Machine-learning estimates, not calculations

Task: estimate the surrogate r2SCAN+rVV10 result for I41/amd YSi2(001) on Pm-3m Ni3Si(100).
Answer: work of separation 4.42 J/m²